Estimates, from a fitted model

# ML-estimated E_g [electronvolts]; ML-estimated atomic volume [Å³]; ML-estimated polycrystalline shear modulus [GPa]
Sm$_3$NbSe$_{2.45}$S$_{0.55}$O$_4$ | 1.62 17.9 48.8
K$_3$Ga$_3$Sn$_{0.21}$Si$_{6.79}$Se$_{20}$ | 2.66 27 13.4
K$_3$Dy$_{0.99}$Ce$_{0.01}$P$_2$O$_8$ | 7.45 14.7 30.6
Sb$_3$RuSi$_3$ | 0.83 21 53
VTa$_6$Sb$_3$O$_{25}$ | 3.47 13.4 69
In$_2$MgTe [Im$\bar{3}$] | 0.86 28 15.5
Sr2Ca2Eu2B4O13 | 3.53 12.4 48.0
Ga$_4$MnNa$_2$GeS$_{10}$ | 3.07 22 17.5
Nd$_2$NaPO$_6$ | 5.72 12.6 56
Zn$_{0.02}$In$_{0.98}$As$_{0.98}$S$_{0.02}$ | 0.54 28 27.5
Cu0.885Na2.065SbSe4 | 1.32 26 10.4
BCuSe$_3$ | 1.61 19.8 17.7
BiOBr0.42I0.58 [P4/nmm] | 1.83 23 21.7
KGeI$_3$ | 1.85 40 6.2
BaZrS1.6Se1.4 [Pnma] | 1.48 26 31.1
HgGaFe$_2$Te$_4$ | 0.69 28 17.4
CuGa$_{0.85}$Mn$_{0.15}$OSe [I$\bar{4}$2d] | 1.69 16.5 28.1
Tb2Mn3Br2O5 | 3.41 16.7 32.1
Mn$_{0.39}$Hg$_{0.61}$S | 1.72 23 17.4
Sm$_4$S$_3$O$_4$ | 2.61 17.9 44.5
Ta$_2$Se$_2$S$_9$ | 1.10 23 14.8
Ga$_{0.85}$In$_{0.15}$Sb | 0.57 29 30.7
InSb$_{0.1}$P$_{0.9}$ | 1.12 26 32.0
Ba$_{0.999}$Ca$_{0.001}$IF [Pnma] | 5.64 29 15.9